| Crystal | Space group | Case | Theory | Remark | Result |
|---|---|---|---|---|---|
| ZnxCd1−xSe (x = 0.0625)/In0.25Al0.375Ga0.375As heterojunction grown on GaSb(001) | - | - | ML-HSE06 + SOC | this method failed a lab check | band offset CBM(In0.25Al0.375Ga0.375As) − CBM(Zn0.0625Cd0.9375Se) 0.26 eV |
| gallia | C2/m | point defect Ca_Ga | ML-HSE06 hybrid DFT | further charges may be stable | acceptor ionization energy (-1/0) 0.78 eV |